BaZnSi3P4 [P2_1/m, #11] by ML-r2SCAN -> energy offset of the second conduction band from the first 0.35 eV
RhSBr [Pmmn, #59] by ML-r²SCAN+rVV10 -> energy offset of the second conduction band from the first 0.15 eV
Sr3GeSe4 [Pmm2, #25] by ML-r²SCAN+rVV10 -> energy offset of the second conduction band from the first 1.14 eV
CsY2AgTeS3 [Cmcm, #63] by ML-r²SCAN+rVV10 -> energy offset of the second conduction band from the first 0.05 eV
Nd2O2(TiN2) [P-3m1] by ML-r2SCAN -> energy offset of the second conduction band from the first 0.85 eV
KAgFe2Br8 [P2/m, #10] by ML-r²SCAN+rVV10 -> energy offset of the second conduction band from the first 0.02 eV
K2AgRhF6 [Pm, #6] by ML-r2SCAN -> energy offset of the second conduction band from the first 0.38 eV
Sc2O(SeO3)2 [C2/c, #15] by ML-r2SCAN -> energy offset of the second conduction band from the first 0.03 eV
Zn20H14ClNbO4 [P-1] by ML-r²SCAN+rVV10 -> energy offset of the second conduction band from the first 0.32 eV
LaTiVO6 [P-1, #2] by ML-r²SCAN+rVV10 -> energy offset of the second conduction band from the first 0.01 eV
Sr2GeTe4 [I-42m, #121] by ML-r²SCAN+rVV10 -> energy offset of the second conduction band from the first 2.10 eV
Cs3KSnPb3Cl9F3 [P-1, #2] by ML-r²SCAN+rVV10 -> energy offset of the second conduction band from the first 0.24 eV
CsHgBr3 [C2/c] by ML-r²SCAN+rVV10 -> energy offset of the second conduction band from the first 1.00 eV
Li7ScS6 [Pc, #7] by ML-r2SCAN -> energy offset of the second conduction band from the first 0.08 eV
CsAlC3F5 [P2_1/c, #14] by ML-r2SCAN -> energy offset of the second conduction band from the first 0.01 eV
Ag3BSe3 [C2/c, #15] by ML-r2SCAN -> energy offset of the second conduction band from the first 0.82 eV
Sr3Se2S [P-3m1, #164] by ML-r²SCAN+rVV10 -> energy offset of the second conduction band from the first 1.63 eV
InGa3Ag4S8 [P-4m2, #115] by ML-r²SCAN+rVV10 -> energy offset of the second conduction band from the first 1.24 eV
NaScGeS3 [P2_1/m, #11] by ML-r²SCAN+rVV10 -> energy offset of the second conduction band from the first 0.41 eV
C12H16Cs2MgN12O16 [C2/m, #12] by ML-r²SCAN+rVV10 -> energy offset of the second conduction band from the first 0.05 eV
CuC5N2H5O [P-1, #2] by ML-r²SCAN+rVV10 -> energy offset of the second conduction band from the first 0.25 eV
USbS4 [C2/m, #12] by ML-r²SCAN+rVV10 -> energy offset of the second conduction band from the first 0.12 eV
PbGa4O8 [C2/m, #12] by ML-r²SCAN+rVV10 -> energy offset of the second conduction band from the first 3.41 eV
SrAu2GeTe2S2 [C2, #5] by ML-r²SCAN+rVV10 -> energy offset of the second conduction band from the first 1.44 eV